Estimates, from a fitted model

For each compound: ML-estimated room-temperature thermal conductivity [W/m·K]; ML-estimated enthalpy of formation [eV/atom]
Cu3NbS3.63Se0.37 = 3.01, -0.70
Sb8Se9 = 0.97, -0.23
ErFe4Gd15Si20 = 3.19, -0.76
Na3O4P = 2.47, -2.51
AsCsO2 = 1.27, -1.69
AgCl6Cs2Lu = 0.52, -2.18
CoSe2Ta = 3.26, -0.68
GeS10Sb3SiTl3 = 0.55, -0.45
CuCo0.34Sn1.66S4 (Fd-3m) = 1.19, -0.52
KAgI2 (I4/mcm) = 0.407, -0.99
GaRbSe2 = 1.47, -1.12
AlTe2Tl (Pna2_1) = 0.59, -0.52
In0.94Ga0.06P = 21.0, -0.35
Li2NiSn3S7.75O0.25 = 1.15, -0.76
Ag6I11Na3Ni = 0.251, -0.57
MnCu6Pt2Ir = 33.8, -0.12
Mg2Ru0.95Nb0.05O4 = 5.5, -2.28
ZrCoAs = 7.8, -0.93
InK3Se3 = 0.93, -1.23
KSr9MnP7O28 = 1.83, -3.11
EuOPdSe = 2.54, -1.78
AsLiMnO4 = 2.95, -1.98
VCuS2 = 1.65, -0.84
GaK3Te3 = 0.81, -1.02